According to ML-r²SCAN+rVV10, Pnma ScAlO3(100) on Cmcm Ta3N5(110) (remark: this method failed a lab check) has a work of separation of 1.67 J/m².

According to ML-r²SCAN+rVV10, the tetragonal BaO2(110)/orthorhombic LaYO3(100) interface (remark: this method failed a lab check) has a work of separation of 0.90 J/m².

At the ML-r²SCAN+rVV10 level, the hexagonal Hf(10-10)/α-BiNbO4(110) interface (remark: this method failed a lab check) shows a work of separation of 4.31 J/m².

According to ML-r²SCAN+rVV10, the hexagonal MnTe(0001)/cubic ZnSe(111)A interface (remark: this method failed a lab check) has a work of separation of 0.76 J/m².

At the ML-r²SCAN+rVV10 level, the cubic SrS(100)/hexagonal WSe2(0001) interface (remark: this method failed a lab check) shows a work of separation of 0.35 J/m².

According to ML-r²SCAN+rVV10, R-3c Al2O3(01-12) on Pm-3m Ca3BiN(110) (remark: this method failed a lab check) has a work of separation of 1.17 J/m².

At the ML-r²SCAN+rVV10 level, the bcc Cr(100)/trigonal MgCl2(0001) interface (remark: this method failed a lab check) shows a work of separation of 0.20 J/m².

According to ML-r²SCAN+rVV10, the trigonal ZrSe2(0001)/tetragonal AgInS2(110) interface (remark: this method failed a lab check) has a work of separation of 0.23 J/m².

At the ML-r²SCAN+rVV10 level, Fd-3m MgSc2S4(100) on F-43m AlP(100) (remark: this method failed a lab check) shows a work of separation of 2.36 J/m².

According to ML-r²SCAN+rVV10, the cubic ZrRh3(111)/orthorhombic ZrGe2(021) interface (remark: this method failed a lab check) has a work of separation of 3.76 J/m².

At the ML-r²SCAN+rVV10 level, the cubic V3Sn(100)/trigonal La2O2Se(0001) interface (remark: this method failed a lab check) shows a work of separation of 1.88 J/m².

At the ML-r²SCAN+rVV10 level, the cubic BaS(100)/monoclinic HfO2(11-1) interface (remark: this method failed a lab check) shows a work of separation of 0.70 J/m².

At the ML-r²SCAN+rVV10 level, I4/mmm ZrAl3(001) on I41/a BaMoO4(001) (remark: this method failed a lab check) shows a work of separation of 1.29 J/m².

According to ML-r²SCAN+rVV10, the trigonal GeO2(01-11)/β-TeO3(01-12) interface (remark: this method failed a lab check) has a work of separation of 2.48 J/m².

According to ML-r²SCAN+rVV10, P4/mmm TiAl(101) on P-3m1 ZrTe2(0001) (remark: this method failed a lab check) has a work of separation of 1.06 J/m².

At the ML-r²SCAN+rVV10 level, the fluorite-type NiSi2(111)/hexagonal SrAs(10-10) interface (remark: this method failed a lab check) shows a work of separation of 1.46 J/m².

At the ML-r²SCAN+rVV10 level, the cubic NdB6(111)/tetragonal CuAlS2(101) interface (remark: this method failed a lab check) shows a work of separation of 0.85 J/m².

At the ML-r²SCAN+rVV10 level, the tetragonal HgI2(001)/hexagonal Cr2AlC(0001) interface (remark: this method failed a lab check) shows a work of separation of 2.09 J/m².

According to ML-r²SCAN+rVV10, the fcc Al(110)/tetragonal LaOF(101) interface, lattice match 2 (remark: this method failed a lab check) has a work of separation of 0.93 J/m².

At the ML-r²SCAN+rVV10 level, the hexagonal Hf(10-11)/rhombohedral B13C2(01-15) interface (remark: this method failed a lab check) shows a work of separation of 5.34 J/m².

At the ML-r²SCAN+rVV10 level, C2/c Ta6S(001) on P41212 TeO2(110) (remark: this method failed a lab check) shows a work of separation of 4.95 J/m².

At the ML-r²SCAN+rVV10 level, the TaN(10-11) (P-6m2)/hexagonal AlB2(0001) interface (remark: this method failed a lab check) shows a work of separation of 4.67 J/m².

At the ML-r²SCAN+rVV10 level, the tetragonal TaAs(001)/cubic PtAl(100) interface (remark: this method failed a lab check) shows a work of separation of 3.86 J/m².

According to ML-r²SCAN+rVV10, the β-Zr2N2S(0001)/tetragonal ZrH2(101) interface (remark: this method failed a lab check) has a work of separation of 1.98 J/m².

At the ML-r²SCAN+rVV10 level, the cubic Sc2O3(110)/monoclinic LuNbO4(110) interface (remark: this method failed a lab check) shows a work of separation of 2.52 J/m².

At the ML-r²SCAN+rVV10 level, the hexagonal Zr(0001)/β-Lu2Si2O7(010) interface, lattice match 2 (remark: this method failed a lab check) shows a work of separation of 1.79 J/m².

At the ML-r²SCAN+rVV10 level, the CsCl-type TmTl(110)/orthorhombic Ca2SnO4(010) interface (remark: this method failed a lab check) shows a work of separation of 3.26 J/m².

At the ML-r²SCAN+rVV10 level, Ibam Na3AgO2(001) on Pmmn Cu3Al(001) (remark: this method failed a lab check) shows a work of separation of 1.41 J/m².

At the ML-r²SCAN+rVV10 level, the cubic Bi4Si3O12(110)/trigonal La2O2S(0001) interface (remark: this method failed a lab check) shows a work of separation of 0.82 J/m².

At the ML-r²SCAN+rVV10 level, the cubic V3Sn(111)/spinel ZnCr2O4(100) interface (remark: this method failed a lab check) shows a work of separation of 4.15 J/m².

According to ML-r²SCAN+rVV10, the cubic ScAl3(110)/hexagonal Ta4AlC3(0001) interface, lattice match 2 (remark: this method failed a lab check) has a work of separation of 3.63 J/m².

According to ML-r²SCAN+rVV10, the cubic FeRh(100)/α-Ge3N4(10-10) interface (remark: this method failed a lab check) has a work of separation of 3.01 J/m².